Surrogate-model predictions

polar orthorhombic HfO2, Zr-on-Hf substitution as a nearest neighbour of Re substituting for Hf | ML-predicted HSE06 | binding energy (positive if they attract) (Re_Hf(+1) + Zr_Hf(0) → Re_Hf–Zr_Hf(+1)) -0.01 eV